crystal	space group	theory	hole mass (in the ab plane) [m_e]
Zn2Fe3SeO8	R-3m	ML-r²SCAN+U	2.7
K2TlScO4	I-42m	ML-r²SCAN	3
CaZrN2	I41/amd	ML-r²SCAN	0.5
Sr2CoSbO6	I4/mmm	ML-r²SCAN+U	1.4
CsNaCd2Sb2	P4mm	ML-r²SCAN+rVV10	0.30
ScYF6	R-3	ML-r²SCAN	12
Ca4B2S6O25	P-3	ML-r²SCAN+U	20
LaYAs2O8	I-4m2	ML-r²SCAN	2.9